1. C4H16B5NO11 (space group P1), oxygen-on-boron antisite (O(B)): an ML model of the study of a defect (r2SCAN, against HSE06's band edges) (remark: further charges may be stable) defect formation energy (DFE) with E_F at the center of the band gap, under defect-favoring growth conditions 3.9 eV
2. GdF3 (space group R-3c), O on F's site: ML-DD-RSH-CAM (remark: further charges may be stable) (+1/0) thermodynamic transition level above the valence band edge 4.4 eV
3. In3LiS3 (space group Pnnm), (100) surface: ML-r2SCAN+rVV10 ionization potential 5.5 eV
4. Ga6Zn5Mg (space group P2/m): ML-r²SCAN intraband plasma frequency 9.5 eV
5. a-Si0.66Sc0.34O1.29N0.36: ML-r²SCAN (remark: a learned potential made the glass) estimated gap with tail states 3.3 eV
6. a-In2O3–La2O3–Ga2O3 (50 mol% In2O3, 33 mol% La2O3, 17 mol% Ga2O3): ML-r2SCAN+rVV10 (remark: a learned potential made the glass) E-modulus 92 GPa
7. I-42m Ag2ZnSnS4(103) with a Fd-3m Bi2Ru2O7(100) overlayer: ML-r2SCAN+rVV10 (remark: this method failed a lab check) interface separation energy 1.0 J m⁻²
8. Sn3Ir4Al2Bi3 (space group Fmm2), (100) surface: ML-r2SCAN+rVV10 electron work function 4.4 eV
9. Na3Al3As2PtO12 (space group P2_1/c), platinum self-interstitial (Pt(i)): ML-r2SCAN with HSE06 band edges (remark: further charges may be stable) (+1/0) thermodynamic transition level above the valence band edge 1.6 eV
10. RuAl(110) on a TiAl-ended antiperovskite-structured Ti3AlC(001) substrate: ML-r2SCAN+rVV10 (remark: this method failed a lab check) work of interfacial separation per unit area 3.9 J m⁻²
11. AlGaN2(10-10) contacted by HfNi2Ga: ML-r²SCAN interfacial energy 0.8 J m⁻²
12. Ag2AsSe2S (space group Cmc21): ML-HSE06 estimated band-gap energy 0.0 eV